Within ML-r2SCAN+U, Mg2SrNb2S8 (C2/c) (at T = 300 K) is found to have a volumetric heat capacity at constant volume of 1.5 MJ/(m³ K).

CsRbGeS3 (C2/m) was studied in ML-r2SCAN+rVV10 shifted to the HSE06 gap, where its lowest photon energy with direct absorption coefficient α_dir ≥ 10 μm⁻¹ equals 4.3 eV.

Cs2TaAgRuSF12 (Pmma) was studied in ML-DFT-HSE06, where its predicted minimum vertical gap between the valence and conduction bands equals 2.7 eV.

Cr3HfB4 (Pmmm) was studied in ML-DFT-r2SCAN, where its plasmonic figure of merit −ε′/ε″ at 633 nm equals 0.0.